calcium titanium trioxide in Pnma, F interstitial (Fᵢ) by an ML model of the study of a defect (r²SCAN, against HSE06's band edges) (remark: further charges may be stable) → energy of formation of the defect with the Fermi energy at the gap centre, in the growth limit that favours it 2.75 eV
(102) K₄O₃S surface in I4̄2m, from the bulk band edges by ML-r2SCAN meta-GGA → VBM depth below vacuum 2.09 eV
Sr7Na2Al6F34 in C2/m by ML-HSE06 hybrid DFT → predicted band gap 9.43 eV
amorphous In₀.₅₈Ge₀.₂₄Mg₀.₁₁Zn₀.₀₇O₁.₅₃ by ML-r²SCAN+rVV10 (remark: a learned potential made the glass) → modulus of elasticity 101 GPa
Ni₅PdRhRu₅Sc₁₂ in Cmmm by ML-r2SCAN meta-GGA → Drude plasma energy ħΩ_p 4.16 eV
amorphous In₀.₇₇Ba₀.₂₃O₁.₃₈ by ML-r²SCAN+rVV10 (remark: a learned potential made the glass) → mass density 6.42 g cm⁻³
Ba0.5Sr0.5HfO3/PbZrO3 on Ca0.5Pb0.5Zr0.5Hf0.5O3(001) by an ML model of a dielectric-dependent hybrid + spin-orbit coupling (remark: this method failed a lab check) → CBM of PbZrO₃ relative to Ba₀.₅Sr₀.₅HfO₃ -1.34 eV
β-In0.25Ga1.75O3/β-AlIn0.5Ga0.5O3 on β-Al1.25In0.25Ga0.5O3(−201) by an ML model of a dielectric-dependent hybrid + spin-orbit coupling (remark: this method failed a lab check) → VBM of β-In₀.₂₅Ga₁.₇₅O₃ relative to β-AlIn₀.₅Ga₀.₅O₃ -0.09 eV
Hf₄MnN₅ in I4/m, neutral N monovacancy (V_N), N-rich by ML-r2SCAN meta-GGA → defect formation enthalpy ΔHf 3.35 eV
amorphous Co₀.₆₅Fe₀.₁₉B₀.₁₆ by ML-r2SCAN meta-GGA (remark: a learned potential made the glass) → mass density 8.23 g cm⁻³
distrontium silicide in Fm3̄m by ML-GGA-PBEsol → incompressibility 29.9 GPa
(100) GaInS₃TeZn surface in P2/m by ML-RPBE → H adsorption energy (RPBE) 0.84 eV